Properties predicted by machine learning for materials that may not exist (not calculations)

Calculations on CsAgCl₂ (C2/c, #15) with ML-r2SCAN+rVV10 yield a phonon free energy Fph(1000 K) of -556 meV per atom.

With ML-r2SCAN+rVV10 shifted to the HSE06 gap, we obtain for C₂H₈N₄O₄Mo (P1̄, #2) a predicted absorption onset relative to the band gap of 0.069 eV.

With ML-DFT (r2SCAN), we obtain for CaBe₈N₆ (I4/mmm, #139) an averaged LO-phonon energy ELO of 80.6 meV.

With ML-DFT (r2SCAN), we obtain for Mn₂AuSn₂ (Pmma, #51) a product of resistivity and electron mean free path along the least favourable axis of 33.9 ×10⁻¹⁶ Ω m².

With ML-DFT (r2SCAN), we obtain for Pd₂ScAlSe₃O (P1, #1) a phonon free energy Fph(1000 K) of -385 meV per atom.

Calculations on CuSn₂O₅ (Pnnm, #58) with ML-DFT (r2SCAN) yield a magnetization of 0.002 T.

With ML-DFT (r2SCAN), we obtain for La₄Y₁₂Ga₃Sn₉Pt₄ (I4̄m2, #119) a λ at the reflectance dip of 524 nm.

With ML-DFT (r2SCAN), we obtain for Na2Bi2ZrTi3O12 (P4) a net magnetization of 0.000 μ_B/atom.

With ML-r2SCAN+rVV10 and r2SCAN, we obtain for Mg₂HgTe₃ (Cc, #9) a stiffness matrix element C12 of 32 GPa.

With ML-hybrid DFT (HSE06), we obtain for VBi₄AsO₁₁ (P2/c, #13) a Δn of 0.113.

Calculations on amorphous silicon germanium yttrium oxide (Ge/(Si+Ge+Y) = 0.31, Y/(Si+Ge+Y) = 0.15) with ML-r2SCAN with HSE06's shift (remark: a learned potential made the glass; this method failed a lab check) yield a n (λ = 633 nm) of 1.604.

Calculations on C₆H₁₂SnO₁₄P₂ (P1̄, #2) with ML-hybrid DFT (HSE06) yield an optical index n of 1.600.

Calculations on the Ca₂SiO₄ (010)/SiC (110) [F4̄3m] interface, coincidence cell 3 with ML-r2SCAN+rVV10 yield a dipole-induced potential shift at the interface of -2.82 eV.

With ML-DFT (r2SCAN), we obtain for TaCo₂As (Fm3̄m, #225) an E_coh per atom of 5.24 eV atom⁻¹.

Calculations on Cr₃Li₃P₂Te₈ (P1, #1) with ML-DFT (r2SCAN) yield a dE_g/dP of -22 meV/GPa.

With ML-DFT (r2SCAN), we obtain for Ag2CdSiSe2Te2 (C2) (at 300 K) a lattice thermal conductivity along the c axis of 0.41 W/(m K).

Calculations on Tl₂NbCl₆ (P3̄m1, #164) with ML-r2SCAN+rVV10 yield an energy separation to the next conduction band of 0.16 eV.

With ML-DFT (r2SCAN), we obtain for FeNb₃Se₆ (P6₃22, #182) a Fermi-level density of states of 0.357 per eV per atom.

Calculations on amorphous hafnium titanium yttrium bismuth oxide (Ti/(Hf+Ti+Y+Bi) = 0.23, Y/(Hf+Ti+Y+Bi) = 0.2, Bi/(Hf+Ti+Y+Bi) = 0.19) with ML-r2SCAN with HSE06's shift (remark: a learned potential made the glass; this method failed a lab check) yield a n (λ = 633 nm) of 2.210.

With ML-hybrid DFT (HSE06), we obtain for the (001) surface of Cu₂HfF₈ (I222, #23) (from the bulk band edges) an E_vac − E_CBM of 5.60 eV.

With ML-DFT (r2SCAN), we obtain for HfTi₃C₄ (I4/mmm, #139) a Fermi velocity vF (rms) of 6.37 ×10⁵ m/s.

With ML-DFT (r2SCAN), we obtain for vanadium oxytrifluoride (P2₁2₁2₁, #19) an E_coh per atom of 4.94 eV atom⁻¹.

With ML-DFT (PBEsol), we obtain for Ca₁₂Zr₁₂Cd₅Co₅N₃₆ (P4̄m2, #115) a ρ_calc of 5.50 g/cc.

With ML-r2SCAN+rVV10 shifted to the HSE06 gap, we obtain for C4H10ClNO (P21/c) an ideal solar cell efficiency for a 0.5 μm thick absorber with direct absorption only of 0.0 %.

Calculations on K₃RbBa₈U₄O₂₀ (Fdd2, #43) (temperature: 300 K) with ML-r2SCAN+U yield an anharmonic phonon linewidth as a percentage of phonon frequency (weighted by heat capacity) of 5.28.

With ML-r2SCAN+rVV10, we obtain for a Pb (001) coating on GeO₂ (110) (rutile type) (remark: this method failed a lab check) a min(W_sep, 2γ_metal) of 0.77 J m-2.

Calculations on Sc₂Pu₂O₅S₂ (I4/mmm, #139) with ML-DFT (r2SCAN) yield an effective hole mass for density of states calculations of 2.21 m_e.

With ML-DFT (r2SCAN), we obtain for In₂V₄Sn (Cmmm, #65) a mean ε2 over 800–2500 nm (interband only, no Drude term) of 28.6.

Calculations on BaLi₂SnSeS₃ (P1, #1) with ML-r2SCAN+rVV10 and r2SCAN yield a magnitude of the hydrostatic piezoelectric strain constant of 1.20 pC/N.

Calculations on C4H5N3 (C2/c) with ML-r2SCAN+rVV10 shifted to the HSE06 gap yield a 589 nm refractive index of 1.86.

With ML-DFT (r2SCAN), we obtain for Ti₆AgBi₂ (P6̄2m, #189) an ωp,max of 2.71 eV.

With ML-r2SCAN+U shifted to the HSE06 gap, we obtain for PbSnCo3O8 (C2/m) a long-wavelength birefringence of 0.259.